Machine-learning estimates, not calculations

crystal, space group, system, theory, remark, result
monoclinic HfO2, -, Sc_Hf-Na_i complex, ML-HSE06, -, charge-conserving binding energy for Sc_Hf(-1) + Na_i(0) → Sc_Hf–Na_i(-1) 0.35 eV
"Hf0.5Zr0.5O2 in hafnia's polar orthorhombic form, with Hf and Zr in alternate (001) planes", -, complex of Li in place of one Hf atom and Sc in place of one Zr atom, surrogate HSE06, -, binding energy (positive if they attract) (Li_Hf(-1) + Sc_Zr(-1) → Li_Hf–Sc_Zr(-2)) 0.29 eV
α-Al2O3, -, extra Mn atom between lattice sites next to one Zr atom in place of a host Al atom, ML-HSE06, -, association energy for Zr_Al(+1) + Mn_i(+4) → Zr_Al–Mn_i(+5) -1.53 eV
beta-Si3N4, -, Ge replacing a Si atom paired with interstitial Na, estimated HSE06, shallow levels aren't counted, +1/-1 thermodynamic level (from VBM) 3.79 eV
wurtzite GaN, P63mc, extra Ga atom between lattice sites paired with one N atom in an interstitial position at nearest-neighbour distance, ML-HSE06, -, binding energy (attraction positive) for Ga_i(+2) + N_i(+1) → Ga_i–N_i(+3) 1.03 eV
Ge, -, "Cr_Ge–V_Ge pair [+2], diamond-cubic", ML-predicted r2SCAN, -, migration enthalpy 1.2 eV
"zircon, ZrSiO4", -, Sc replacing a Si atom beside Al on the Zr site, ML-HSE06, -, complex binding energy for total charge +1 1.32 eV
zinc-blende InP, -, interstitial H next to interstitial Mn, ML-predicted HSE06, -, equilibrium binding energy at mid-gap 0.4 eV
monoclinic ZrO2, -, substitutional In on the Zr sublattice paired with Sc at a Zr site, ML-predicted HSE06, shallow levels aren't counted, "0/-2 level, VBM-referenced 1.17 eV"
bulk 2H-WSe2, -, As substituting for W with the Sn_W substitutional defect as its nearest neighbour, surrogate HSE06, shallow levels aren't counted, ε(-2/-3) above the valence band maximum 1.18 eV
quartz-type GeO2, -, Cl_O-Mg_Ge pair, ML-predicted HSE06, -, binding energy (positive if they attract) (Fermi level at the host's own trapped hole's level) 0.53 eV
zinc-blende GaAs, F-43m, Si-on-Ga substitution as a nearest neighbour of an extra K atom between lattice sites, ML-predicted HSE06, -, charge-conserving binding energy for Si_Ga(+1) + K_i(+1) + 2 e⁻ → Si_Ga–K_i(0) -0.09 eV
β-Ga2O3, -, B_Ga-O_i pair, ML-estimated HSE06, -, binding energy of the neutral pair 0.78 eV
bixbyite Y2O3, -, "Li substituting Y and migrating via a Y vacancy, q = -5", surrogate r2SCAN, -, diffusion barrier 1.89 eV
rhombohedral LaAlO3, -, Nb_Al-W_Al complex, ML-HSE06, -, binding energy (positive if they attract) (Nb_Al(+2) + W_Al(+2) → Nb_Al–W_Al(+4)) -0.44 eV
"crystalline InGaZnO4, with Ga and Zn ordered in rows", -, Be on Zn's site next to Zr on Ga's site, ML-predicted HSE06, shallow levels aren't counted, position of the +2/+1 level above the VBM 0.01 eV